Mg4CoAg3 [P4/mmm] was studied in ML-r²SCAN, where its shear modulus μ equals 36.9 GPa. CdGaSCl [P3m1] was studied in ML-r²SCAN+rVV10, where its estimated electronic band gap equals 1.68 eV. Within ML-r²SCAN+U, Sr/Si site exchange in Sr₃SiO₄S [Pnma] (charge: 0) is found to have a ΔE for site exchange of a nearby atom pair of 6.75 eV. Ca₂LaSiN [P4/mmm] was studied in ML-PBEsol, where its formation enthalpy equals -0.88 eV/atom.